Formula & Symmetry & Case & Theory & Remark & Result \\
\hline
ZrFe$_{4}$Al & P6$_{3}$mc, #186 & Al vacancy migration, path: the easiest & ML-r2SCAN on a learned potential's paths & - & migration energy ΔE$_{m}$ 1.53 eV \\
Sb$_{5}$O$_{8}$ & C2/m, #12 & - & ML-HSE06 hybrid DFT & - & ε$_{inf}$ 4.66 \\
antimony(0001) bonded to Ti-terminated calcium titanate (010) & - & - & ML-r2SCAN+rVV10 with HSE06 band edges & - & electron Schottky barrier 1.04 eV \\
YGa$_{2}$(0001)/aluminum antimonide (111)A, fit 4 & - & - & ML-r2SCAN+rVV10 with HSE06 band edges & this method failed a lab check & electron Schottky barrier 0.74 eV \\
monolayer SnO on Al(111) & - & - & ML-r2SCAN+rVV10 with HSE06 band edges & this method failed a lab check & electron Schottky barrier 1.57 eV \\
monolayer Bi2Te3 on Zn(10-10) & - & - & ML-r2SCAN+rVV10 with HSE06 band edges & this method failed a lab check & electron Schottky barrier -0.64 eV \\
(001) Ba$_{3}$Sn$_{2}$O$_{5}$S$_{2}$ surface & I4/mmm, #139 & - & ML-r2SCAN+rVV10 & - & ionization energy 5.55 eV \\
(0001) Zr$_{3}$Pb$_{2}$C$_{2}$ surface & P-3m1, #164 & - & ML-r2SCAN meta-GGA & - & surface energy per unit area 0.21 J/m² \\
Sr$_{2}$BrCl$_{3}$ & Pca2$_{1}$, #29 & - & ML-r2SCAN+rVV10 & - & formation energy per atom -2.79 eV atom⁻¹ \\
amorphous In66W23Ta11 oxide & - & - & ML-r2SCAN+rVV10 & a learned potential made the glass & E 86 GPa \\
junction between Zn$_{0.9375}$Cd$_{0.0625}$Se$_{0.1875}$Te$_{0.8125}$ and indium arsenide on a (001) InP substrate & - & - & ML-HSE06 with spin–orbit coupling & this method failed a lab check & valence band lineup (Zn$_{0.9375}$Cd$_{0.0625}$Se$_{0.1875}$Te$_{0.8125}$ measured from InAs) -0.16 eV \\
non-crystalline silicon yttrium oxynitride (Y/(Si+Y) = 0.14, N/(N+O) = 0.23) & - & - & ML-r2SCAN meta-GGA & a learned potential made the glass & E$_{form}$ -2.52 eV atom⁻¹ \\
Cd$_{7}$SnP$_{16}$ & P1, #1 & - & ML-r2SCAN meta-GGA & - & ε$_{inf}$ 10.0 \\
amorphous As83Ta17 oxide & - & - & ML-r2SCAN meta-GGA & a learned potential made the glass & predicted band gap including tail states 3.32 eV \\
Nb$_{2}$CS$_{2}$/ML tin diselenide & - & - & ML-r2SCAN+rVV10 with HSE06 band edges & this method failed a lab check & electron Schottky barrier 0.64 eV \\
non-crystalline Te$_{0.32}$As$_{0.26}$Si$_{0.17}$Sb$_{0.16}$Se$_{0.09}$ & - & - & ML-r2SCAN+D3 & a learned potential made the glass & predicted bandgap without tail states 1.24 eV \\
LiVO$_{3}$ & Cm, #8 & - & ML-r2SCAN meta-GGA & - & electron effective mass m* 6.2 mₑ \\
Zn$_{2}$InTaO$_{6}$ & P2$_{1}$/c, #14 & - & ML-r2SCAN meta-GGA & - & ε$_{inf}$ 4.65 \\
Mg(0001) on CdF2(110) (fluorite structure) & - & - & ML-r2SCAN+rVV10 & this method failed a lab check & work of separation (WoS) 1.82 J/m² \\
SrMgGeMo9C6 & I4/m & - & ML-r2SCAN+rVV10 & - & formation energy per atom -0.14 eV atom⁻¹ \\
a-In$_{0.5}$Y$_{0.5}$O$_{1.29}$N$_{0.14}$ deposited on 4H-SiC & - & - & ML-r2SCAN with hybrid band edges & a learned potential made the glass; this method failed a lab check & conduction band discontinuity (In$_{0.5}$Y$_{0.5}$O$_{1.29}$N$_{0.14}$ minus 4H-SiC) -1.56 eV \\
junction between β-Al$_{0.75}$In$_{0.25}$GaO$_{3}$ and β-Al$_{0.5}$Ga$_{1.5}$O$_{3}$ on a (010) β-Al$_{1.5}$In$_{0.25}$Ga$_{0.25}$O$_{3}$ substrate & - & - & an ML model of a dielectric-dependent hybrid with spin–orbit coupling & this method failed a lab check & valence band lineup (β-Al$_{0.75}$In$_{0.25}$GaO$_{3}$ measured from β-Al$_{0.5}$Ga$_{1.5}$O$_{3}$) -0.02 eV \\
(010) CoBr$_{2}$ surface & Ibam, #72 & - & ML-r2SCAN+rVV10 & - & ionization energy 6.73 eV \\
pyrite-type ZnO$_{2}$ & - & N$_{O}$ center & ML-HSE06 hybrid DFT & further charges may be stable & acceptor level (−/0) above E$_{v}$ 2.01 eV \\
Cu2ThTe3 & C2/m & neutral Cu vacancy, Cu-rich & ML-r2SCAN+rVV10 & - & formation enthalpy 0.13 eV \\
a-SiO$_{2}$/a-HfO$_{2}$ interface with Lu–Mo oxide interlayer (cation ratio 75:25) & - & - & ML-r2SCAN meta-GGA & a learned potential made the glass; this method failed a lab check; the HfO2 is largely crystalline & change in threshold voltage -0.153 V \\
junction between In$_{0.1875}$Al$_{0.8125}$As$_{0.3125}$P$_{0.5}$Sb$_{0.1875}$ and GaAs$_{0.4375}$P$_{0.5625}$ on a (110) AlAs substrate & - & - & ML-HSE06 with spin–orbit coupling & this method failed a lab check & valence band lineup (In$_{0.1875}$Al$_{0.8125}$As$_{0.3125}$P$_{0.5}$Sb$_{0.1875}$ measured from GaAs$_{0.4375}$P$_{0.5625}$) -0.11 eV \\
monolayer MoS2 on Tl(0001) & - & - & ML-r2SCAN+rVV10 with HSE06 band edges & this method failed a lab check & electron Schottky barrier 0.22 eV \\
SrCd4AsBr4Cl6 & P-1 & - & ML-r2SCAN+rVV10 & - & effective hole mass 3.7 mₑ \\
BaCr$_{6}$In$_{2}$Se$_{13}$ & P1, #1 & - & ML-r2SCAN and r2SCAN+rVV10 & - & ε$_{s}$ 16.1 \\
(100) Ti$_{4}$MoIn$_{3}$ surface & P4/mmm, #123 & - & ML-RPBE & - & C adsorption energy (RPBE) 0.78 eV \\
(01-12) ScAlW$_{2}$O$_{8}$ surface & P-3m1, #164 & from the bulk band edges & ML-r2SCAN+U & - & ionization energy 5.75 eV \\